Machine-learning estimates, not calculations

Task: estimate the ML-estimated HSE06 result for the Zn-As pair (Zn_Al–As_N) in w-aluminium nitride (remark: shallow levels aren't counted).
Answer: (0/1−) charge transition level above the VBM 2.29 eV

Task: estimate the ML-predicted HSE06 result for the O-Mg pair (Oᵢ–Mg_Zr) in HfZrO₄ (hafnium zirconate) (Pc, No. 7) (ordered alloy structure).
Answer: pair binding energy for Mg_Zr¹⁻ + Oᵢ²⁺ -> (Mg_Zr–Oᵢ)¹⁺ (positive if bound) 1.66 eV

Task: estimate the ML-estimated HSE06 result for the Co–vacancy pair moving on the C sublattice in SiC (carborundum) (F4̄3m, No. 216) (3C, q=+3).
Answer: migration barrier 5.97 eV

Task: estimate the estimated HSE06 result for Ba on Si's site next to interstitial K in α-quartz SiO2 (P3221).
Answer: pair binding energy for Ba_Si¹⁻ + Kᵢ¹⁺ -> (Ba_Si–Kᵢ)⁰ (positive if bound) 2.03 eV

Task: estimate the ML-predicted HSE06 result for C on Ge's site next to Zn on Ge's site in diamond-cubic Ge (Fd-3m).
Answer: pair binding energy for neutral defects (positive if bound) 0.4 eV

Q: What does ML-predicted HSE06 give for the Zn-Sn pair (Zn_Al–Sn_Al) in alpha-aluminium oxide?
A: The pair binding energy for neutral defects (positive if bound) is 5.56 eV.

Task: estimate the ML-estimated HSE06 result for Mg on B's site next to Sc on B's site in h-BN (P63/mmc).
Answer: pair binding energy for Mg_B¹⁻ + Sc_B⁰ -> (Mg_B–Sc_B)¹⁻ (positive if bound) 0.4 eV

Q: What does surrogate HSE06 give for the Sn-C pair (Sn_La–C_La) in A-type lanthanum(III) oxide (remark: shallow levels aren't counted)?
A: The (3+/2+) charge transition level above the VBM is 0.58 eV.

Task: estimate the estimated HSE06 result for the Li-La pair (Li_Hf–La_Hf) in monoclinic hafnium dioxide (P2₁/c, No. 14).
Answer: pair binding energy for n-type limit, E_F = E_c (positive if bound) -0.22 eV

Q: What does ML-estimated HSE06 give for the vacancy-Cl pair (V_N–Cl_N) in wurtzite gallium mononitride (remark: shallow levels aren't counted)?
A: The (3+/2+) charge transition level above the VBM is 1.97 eV.

Task: estimate the ML-estimated r²SCAN result for Hf migration by the interstitial mechanism in CaF2 (Fm-3m) (fluorite-type, charge +2).
Answer: migration barrier 2.15 eV

Q: What does estimated HSE06 give for the Ge-Be pair (Ge_Hf–Be_Hf) in HfSiO₄ (hafnium(IV) silicate) (I4₁/amd, No. 141)?
A: The pair binding energy for Be_Hf²⁻ + Ge_Hf⁰ -> (Be_Hf–Ge_Hf)²⁻ (positive if bound) is 0.28 eV.

Q: What does ML-predicted r²SCAN give for diffusion of interstitial F in ZnO (zinc monoxide) (P6₃mc, No. 186) (wurtzite, q=+1)?
A: The migration barrier is 1.44 eV.

Q: What does estimated HSE06 give for the Sb-N pair (Sb_Si–N_Si) in zinc-blende SiGe (ordered alloy structure)?
A: The pair binding energy for p-type limit, E_F = E_v (positive if bound) is -0.1 eV.

Q: What does surrogate HSE06 give for the Li-C pair (Liᵢ–Cᵢ) in β-trisilicon tetranitride (P6₃/m, No. 176)?
A: The pair binding energy for Cᵢ²⁻ + Liᵢ¹⁺ -> (Cᵢ–Liᵢ)¹⁻ (positive if bound) is 2.84 eV.

Task: estimate the ML-estimated r²SCAN result for Ag migration by the interstitial mechanism in GeO2 (P3121) (α-quartz, charge +2).
Answer: migration barrier 0.28 eV

Task: estimate the ML-HSE06 result for C on W's site next to Cd on W's site in 2H-WSe2 (P63/mmc) (remark: shallow levels aren't counted).
Answer: (0/1−) charge transition level below the CBM 1.01 eV

Q: What does ML-estimated HSE06 give for the Ga-Ag pair (Ga_Si–Ag_Si) in elemental silicon-I?
A: The pair binding energy for E_F = E_v + E_g/2 (positive if bound) is 0.76 eV.

Task: estimate the estimated HSE06 result for the Cr-Mg pair (Crᵢ–Mg_C) in diamond (carbon).
Answer: pair binding energy for Mg_C⁰ + Crᵢ²⁺ -> (Mg_C–Crᵢ)²⁺ (positive if bound) 4.1 eV

Q: What does surrogate HSE06 give for the Na-vacancy pair (Naᵢ–V_As) in zinc-blende aluminium arsenide (F4̄3m, No. 216) (remark: shallow levels aren't counted)?
A: The (2+/0) charge transition level above the VBM is 0.91 eV.

Q: What does ML-estimated HSE06 give for the Fe-B pair (Feᵢ–B_Si) in Si₂N₂O (disilicon dinitride oxide) (Cmc2₁, No. 36) (remark: shallow levels aren't counted)?
A: The (0/1−) charge transition level above the VBM is 4.59 eV.

Task: estimate the ML-estimated HSE06 result for the Mn-Mg pair (Mnᵢ–Mg_Ga) in monoclinic gallia.
Answer: pair binding energy for Mg_Ga¹⁻ + Mnᵢ⁰ -> (Mg_Ga–Mnᵢ)¹⁻ (positive if bound) 0.2 eV

Task: estimate the ML-predicted HSE06 result for As on Ti's site next to In on Ti's site in anatase TiO2 (I41/amd).
Answer: pair binding energy for As_Ti¹⁺ + In_Ti¹⁺ -> (As_Ti–In_Ti)²⁺ (positive if bound) 0.2 eV

Q: What does ML-estimated HSE06 give for the In-Ga pair (In_Zr–Ga_Zr) in monoclinic zirconium oxide (remark: shallow levels aren't counted)?
A: The (0/2−) charge transition level above the VBM is 1.38 eV.